A machine-learned model estimated all of the following values to approximate the stated functional; they are not calculations or measurements. Some random noise has been added.

In the case of As at a site normally held by N in the first coordination shell of B substituting for Al in AlN (P63mc), the neutral-pair binding energy (positive when the pair is more stable than its separate neutral parts) from surrogate HSE06 is 2.1 eV.
With surrogate HSE06, the neutral-pair binding energy (positive when the pair is more stable than its separate neutral parts) for the 1NN complex of the V_W defect with Si on the Se sublattice in monolayer WSe2 is 1.8 eV.
The surrogate HSE06 functional places the binding energy for Na at a site normally held by Sn adjacent to Te at a site normally held by O in SnO (remark: all defects neutral) at 0.0 eV.
For reference, the surrogate HSE06 pairwise binding energy for α-quartz SiO2 with Cr on the Si sublattice sitting right next to Zn at an interstitial site (remark: all defects neutral) is 5.3 eV.
As for a single B adatom with one Cl atom in place of a host Se atom as its nearest neighbour in monolayer WSe2, the pair binding energy (neutral charge states, negative if unbound) with surrogate HSE06 comes out at 2.7 eV.
As for 4H-SiC with Al at an interstitial site sitting right next to As occupying one C site (remark: all defects neutral), the defect-pair binding energy with surrogate HSE06 comes out at 0.4 eV.
For the neutral complex binding energy for one H atom in place of a host Mo atom immediately neighbouring the Mg-on-Te substitution in monolayer MoTe2, the surrogate HSE06 value is 1.9 eV.
The surrogate HSE06 functional places the defect binding energy (pair and separate parts all uncharged, positive means bound) for the Se-on-O substitution and the Ta_i defect in adjacent positions in the HfZrO4 lattice at 0.58 eV.
Evaluating the neutral complex binding energy for a single Ag interstitial next to Be on the Zn sublattice in ZnSe (F-43m) with surrogate HSE06 gives 0.28 eV.
The defect binding energy (pair and separate parts all uncharged, positive means bound) for an empty Y lattice site and a single Ba atom replacing Y on neighbouring sites in bixbyite Y2O3, according to surrogate HSE06, is -1.1 eV.
Surrogate HSE06 predicts the defect-pair binding energy for the La_Al substitutional defect with one Ag atom in an interstitial position as its nearest neighbour in θ-Al2O3 (remark: all defects neutral) to be about 0.53 eV.
The neutral complex binding energy that surrogate HSE06 assigns to a single Nb interstitial with a single Zn atom replacing Si as its nearest neighbour in SiO2 (P3221) is 9.6 eV.
Property: binding energy (cost of moving the two defects far apart, all species neutral); system: the 1NN complex of an interstitial Sc atom with Si on the Ga sublattice in wurtzite GaN; surrogate HSE06 value: -0.01 eV.
For a system consisting of one Zn atom in place of a host W atom paired with an interstitial Zr atom at nearest-neighbour distance in bulk 2H-WS2 (remark: all defects neutral), the surrogate HSE06 defect-pair binding energy is about 4.5 eV.
What does surrogate HSE06 give for the defect-pair binding energy of the first-neighbour pair formed by one Se atom in place of a host N atom and a single vanadium interstitial in cubic BN (remark: all defects neutral)? -0.25 eV.
According to surrogate HSE06, the neutral-pair binding energy for interstitial S and the Na interstitial on neighbouring sites in MoS2 (P63/mmc) equals about 0.7 eV.
If you need the defect-defect binding energy for Sb on the B sublattice and a vacancy left by a missing B atom in adjacent positions in the BN (P63/mmc) lattice (remark: all defects neutral), surrogate HSE06 gives 6.3 eV.
The entry for the 1NN complex of substitutional Sc on the Mg site with interstitial C in rock-salt MgO records the surrogate HSE06 binding energy (separated minus paired, all defects neutral) as 4.37 eV.
